# Properties predicted by machine learning for materials that may not exist (not calculations)

* amorphous Ga61Te27S12: ML-r²SCAN with HSE06's shift (remark: a learned potential made the glass; this method failed a lab check) predicted optical band gap Eg from the Tauc plot 0.9 eV
* TlAl3As4 in Pmn21, (010) surface: ML-r²SCAN+rVV10 γ_surf 0.7 J m⁻²
* tetragonal CoPaO4 in P4/nbm: ML-r2SCAN lattice contribution to the thermal conductivity at room temperature (directional average, single isotope per element, r2SCAN + BTE) 7 W/m-K
* amorphous Ge46Sb12S42: ML-r²SCAN with HSE06's shift (remark: a learned potential made the glass; this method failed a lab check) predicted optical band gap Eg from the Tauc plot 0.6 eV
* tetragonal MgSnP2 in P-4m2, migration of the magnesium vacancy, ion charge: 2, path: the easiest: ML-r²SCAN on a learned potential's paths migration energy ΔEm 1.2 eV
* orthorhombic Li(NH3)CH4 in Pnma, V_H: ML-DD-RSH-CAM (remark: further charges may be stable) charge-state transition level (+1/0) referenced to the VBM 5.0 eV
* In0.3125Al0.1875Ga0.5P/Si0.21875Ge0.65625Sn0.125 heterostructure grown on Ge(110): ML-HSE06 + SOC (remark: this method failed a lab check) valence band offset ΔEv (positive if lower in Si0.21875Ge0.65625Sn0.125) -1.2 eV
* rhombohedral ordered Hf0.75Zr0.25S2 in R-3m, Cu_i: ML-r²SCAN+rVV10 with HSE06 band edges (remark: further charges may be stable) charge-state transition level (0/-1) referenced to the VBM 1.9 eV
* Mg3O2S in C2/c: ML-r2SCAN bulk modulus K 116 GPa
* Y2Cu(SeO4)2(TeO3)2 in P-1, neutral Te vacancy, Te-rich: ML-r2SCAN ΔEf 5.8 eV
* monoclinic Zn2Ti3Nb4O18 in P2_1/c, neutral V_O, μ_O at the O-rich limit: ML-r²SCAN+U ΔEf 4.9 eV
* rhombohedral Ga2Ce5N3(01-18) in R-3m: ML-r2SCAN γ_surf 0.9 J m⁻²
* orthorhombic Rb3LuPb4(1 1 0) in Pmmn, from the bulk band edges: ML-r2SCAN IP 2.2 eV
* monoclinic InY7N8 in Cm: ML-HSE06 εs 41
* PbSnO3/CaHfO3 heterostructure grown on YIn0.75Lu0.25O3(001): an ML model of a dielectric-dependent hybrid + SOC (remark: this method failed a lab check) conduction band offset ΔEc (positive if lower in PbSnO3) 2.8 eV
* orthorhombic SrAl4S7 in Pmn2_1, S_i, optimal growth conditions for forming the defect: ML-r²SCAN with HSE06 band edges (remark: further charges may be stable) defect formation energy at mid-gap 1.0 eV
* monolayer PtSe2 on TiN(110): ML-r²SCAN+rVV10 with HSE06 band edges (remark: this method failed a lab check) n-type barrier height 0.8 eV
* Sr4Cu6Mo3W2O25 in P-1: ML-r2SCAN predicted band gap 1.2 eV
* orthorhombic SrFeO(PO4) in Pnma, (1 0 0)-oriented surface, from the bulk band edges: ML-HSE06 IP 7.8 eV
* V6NbGe3 in P21/m, (20-1) surface: ML-r2SCAN workfunction 4.2 eV
* Sr3MnTiO7 in I4mm: ML-r²SCAN+U+rVV10 predicted band gap 1.0 eV
* orthorhombic Mg5Ca3 in Cmmm: ML-r2SCAN bulk modulus K 27 GPa
* 1L SnS on a Cu(110) electrode: ML-r²SCAN+rVV10 with HSE06 band edges (remark: this method failed a lab check) n-type barrier height 0.7 eV
* rhombohedral Co2Se3 in R-3c: ML-HSE06 predicted band gap 0.0 eV